Throughout this document, values are a machine-learned model's estimates of what the named functional would produce, not calculations or measurements. Some random noise has been added.

Applied to the Ta₅Si₃/Si(111) interface with an interstitial aluminum atom (remark: an idealized interface), estimated r2SCAN gives the interface segregation energy (referenced to the dopant inside the semiconductor, negative if the best interface site attracts it) as about -2.5 eV.
The estimated HSE06 prediction for the association energy (positive means attraction) for neutral pair from neutral constituents of Cd on Y's site next to interstitial Ta in cubic Y2O3 (Ia-3) is 5.6 eV.
When interstitial hafnium located at the Ge(110)/LaGe boundary (remark: an idealized interface) is treated with estimated r2SCAN, the dopant segregation energy is about -3.47 eV.
Property: segregation energy; system: the ZrSi (FeB type)/Ge(110) interface with substitutional beryllium (remark: an idealized interface); estimated r2SCAN value: -1.3 eV.
We consider the S-H pair (S_Si–H_i) in zincblende SiGe (ordered alloy), for which the estimated HSE06 association energy for neutral defects (energy released on pairing) is 1.82 eV.
The estimated HSE06 data give the association energy for neutral pair from neutral constituents (isolated defects minus complex) for the complex formed by an O dopant on an As site and a vanadium dopant on a Ga site in CuAu-I ordered In0.5Ga0.5As (P-4m2, compositionally ordered alloy) as 1.1 eV.
